Estimated by a model fitted to DFT

cubic ZnS(100) covered by orthorhombic Bi2S3(100) by surrogate r2SCAN+rVV10 → work of separation 0.42 J/m²
tetragonal TaMoN(001) covered by 3C-Ag(100) by surrogate r2SCAN+rVV10 → work of separation 1.57 J/m²
hexagonal Nb2AlC(0001) covered by hexagonal Be(10-11) by surrogate r2SCAN+rVV10 → work of separation 4.59 J/m²
orthorhombic FeAl6(100) covered by B2 HoHg(110) by surrogate r2SCAN+rVV10 → work of separation 2.38 J/m²
rutile-type RuO2(110) covered by rhombohedral SrSn2As2(0001) by surrogate r2SCAN+rVV10 → work of separation 1.12 J/m²
tetragonal WB(001) covered by NaCl-type GdSb(100) by surrogate r2SCAN+rVV10 → work of separation 2.3 J/m²
I41/amd Zr9S2(001) on Fm-3m NaF(100) by surrogate r2SCAN+rVV10 (remark: this method failed a lab check: work of separation) → work of separation 0.75 J/m²
TiSi2(001) [Fddd] covered by hexagonal NdGa2(0001) by surrogate r2SCAN+rVV10 → work of separation 2.77 J/m²
P6322 Ni3N(0001) on I4/mcm V5Si3(110) by surrogate r2SCAN+rVV10 → work of separation 5.14 J/m²
trigonal BaMg2P2(0001) covered by cubic PbSe(111) by surrogate r2SCAN+rVV10 → work of separation 0.84 J/m²
Td-TaIrTe4(001) covered by trigonal TiTe2(0001) by surrogate r2SCAN+rVV10 → work of separation 0.3 J/m²
P63/mmc Ti2GaC(0001) on Fm-3m CaF2(110) by surrogate r2SCAN+rVV10 (remark: this method failed a lab check: work of separation) → work of separation 0.98 J/m²
Pm-3m ZrRu(110) on P21/c Ca3WO6(10-1) by surrogate r2SCAN+rVV10 (remark: this method failed a lab check: work of separation) → work of separation 2.48 J/m²
M'-type GdTaO4(001) covered by orthorhombic Ca2SnO4(010) by surrogate r2SCAN+rVV10 → work of separation 1.58 J/m²
orthorhombic Si2CN4(100) covered by cubic PtAl(110) by surrogate r2SCAN+rVV10 (remark: this method failed a lab check: work of separation) → work of separation 1.67 J/m²
rhombohedral PtTe(0001) covered by cubic Laves phase MgCu2(110) by surrogate r2SCAN+rVV10 → work of separation 1.62 J/m²
cubic PbF2(111) covered by rhombohedral Al2O3(0001) by surrogate r2SCAN+rVV10 → work of separation 1.31 J/m²
Fd-3m MgCu2(110) on Fm-3m Cu(110) by surrogate r2SCAN+rVV10 → work of separation 3.57 J/m²
tetragonal TaAs(001) covered by rhombohedral Y2C(10-14) by surrogate r2SCAN+rVV10 → work of separation 2.65 J/m²
Pm-3m NdZn(111) on Im-3m W(100) by surrogate r2SCAN+rVV10 → work of separation 3.68 J/m²
tetragonal Ga2AsP(001) [zincblende (100)] covered by rutile-type IrO2(101) by surrogate r2SCAN+rVV10 (remark: this method failed a lab check: work of separation) → work of separation 1.58 J/m²
orthorhombic YF3(010) covered by cubic TbHg(111) by surrogate r2SCAN+rVV10 (remark: this method failed a lab check: work of separation) → work of separation 0.75 J/m²
hexagonal BN(0001) covered by tetragonal TaRu(101) by surrogate r2SCAN+rVV10 (remark: this method failed a lab check: work of separation) → work of separation 0.79 J/m²
tetragonal Fe2B(101) covered by rhombohedral Ni3C(01-12) by surrogate r2SCAN+rVV10 → work of separation 4.07 J/m²